A fitted model's guesses for materials that may not exist:

[ML-r2SCAN with hybrid band edges] amorphous LaTaO4 on InP (remark: a learned potential made the glass; this method failed a lab check): conduction band offset (LaTaO₄ relative to InP) = 2.44 eV
[ML-r2SCAN] TiSn₂O₄ in Pccn, orthorhombic, (110)-oriented surface: ionisation energy = 4.91 eV
[ML-r2SCAN] PdTe2 on ZnO(0001): energy per unit interface area = 1.09 J/m2
[ML-r2SCAN] amorphous Ir50Zr50 oxynitride with 27% N (remark: a learned potential made the glass): static dielectric constant = 23.9
[ML-r2SCAN with HSE06 band edges] AgBSe2 in Pna21, B vacancy (remark: further charges may be stable): (0/−1) thermodynamic transition level above the valence band edge = 0.39 eV
[ML-r2SCAN+rVV10] P63/mmc Dy(10-10) on Fm-3m SnF3(100) (remark: this method failed a lab check): work of interfacial separation = 4.70 J/m2
[ML-r2SCAN] Y₂RhCu₂ in C2/c, monoclinic: B_0 = 92 GPa
[ML-r2SCAN+rVV10] single-layer SnSe on a NbS₂ electrode: unrelaxed work of adhesion = 0.49 J/m2
[ML-r2SCAN+U] Ni(SO4)F in C2/c, at 300 K: κ_L (isotopically pure) = 3.17 W/mK
[ML-HSE06] Sr3ScTiS6 in R-3c: estimated bandgap = 1.81 eV
[ML-r2SCAN+rVV10] Mg₄BAsSe₄ in P6₃mc, hexagonal: conduction-band effective mass = 0.37 m_0
[ML-r2SCAN+rVV10] La₁₂Sc₄Cu₉Sb₃Te₄ in F-43m, cubic: shear modulus = 29.1 GPa